{"formula": "melt-quenched amorphous Te-Se-Mo (35 at.% Se and 8 at.% Mo, balance Te)", "xc": "ML-r²SCAN with HSE06's shift", "remark": "a learned potential made the glass; this method failed a lab check", "estimated Tauc gap energy ET [eV]": 0.7}